Within ML-r2SCAN, without spin-orbit coupling, over all directions, HfGeO4 [Cmmm] is found to have a CBM effective mass of 0.37 m_e.
Within an ML model of the study of adsorption in HSE06+D4 (starting from r2SCAN's structures), the (010) facet of orthorhombic Ti3NiHf [No. 63] is found to have a ΔE_ads(CO) at the HSE06-D4 level of -3.88 eV.
Within ML-r²SCAN, trigonal Y2Sc2Ti2Ir3Rh3 [No. 164] is found to have a plasma energy ħω_p of 3.67 eV.
K2SeO4 [P21/c] was studied in ML-r2SCAN+rVV10, where its predicted band gap equals 4.50 eV.
Nb(110) on a LiGaO2(100) (β-NaFeO2 structure) substrate was studied in ML-r2SCAN+rVV10 with HSE06 band edges, where its n-type barrier height equals 0.94 eV.
a Ni3Nb/a-ZrO2 gate stack, with 2 O/nm² at the interface was studied in ML-r²SCAN (remark: a learned potential made the glass; this method failed a lab check), where its effective work function equals 4.25 eV.
Within ML-HSE06, the (001) facet of tetragonal Rb7NaB8H32 [No. 137] (from the bulk band edges) is found to have an IP of 7.08 eV.
orthorhombic Ba3CuMnMoO8 [No. 38] was studied in ML-r2SCAN+U and HSE06, where its εs equals 26.7.
Within ML-r²SCAN, a dilute solid solution of niobium in hexagonal Ru [No. 194] is found to have an enthalpy of solution from the pure element of -0.55 eV.
Within ML-r²SCAN, tetragonal Mn3Pd5 [No. 123] is found to have a bulk modulus K of 150 GPa.
orthorhombic Sc5Cr2Pd5Au4 [No. 63] was studied in ML-r²SCAN, where its shear modulus μ equals 43.9 GPa.
the interface between HfZn2 and 4H-SiC(000-1) was studied in ML-r²SCAN, where its specific interface energy γi equals 0.99 J/m^2.
1L-HfS2 on a Ca2N electrode was studied in ML-r2SCAN+rVV10 with HSE06 band edges (remark: this method failed a lab check), where its n-type barrier height equals 0.17 eV.
Within ML-r2SCAN+rVV10, the (10-10) facet of hexagonal Sc3AsN2 [No. 194] is found to have an E_vac − EF of 3.61 eV.
1L-GaTe on a Mg(10-10) electrode was studied in ML-r2SCAN+rVV10, where its unrelaxed work of adhesion equals 0.32 J/m^2.
rhombohedral Zr15MnC8 [No. 160] was studied in ML-PBEsol, where its formation energy per atom equals -0.58 eV atom⁻¹.